ML estimates for known or invented materials (not calculations)

Calculations on SrAgCoAs2 [I-4m2] with ML-r2SCAN meta-GGA yield a universal anisotropy index of 0.73.
Calculations on interstitial H in monoclinic ordered Ge0.3125Si0.6875 [No. 8] (growth conditions giving the lowest defect formation energy) with ML-r2SCAN with HSE06 band edges (remark: further charges may be stable) yield a formation energy with Fermi level at valence band top (charge +1) of 1.72 eV.
Calculations on Fm-3m NbN(100) on Fd-3m La2Zr2O7(110) with ML-r2SCAN+rVV10 yield a shortest distance across of 2.04 Å.
With ML-r2SCAN + spin-orbit coupling, we obtain for hexagonal Y3AgSiSe7 [No. 173] a r2SCAN gap with the coupling of 1.81 eV.